Estimates from a network trained on simulations for materials that may not exist:

cubic double perovskite NbCrSr2O6
functional: ML-r2SCAN+U
m_h*: 2.68 m_0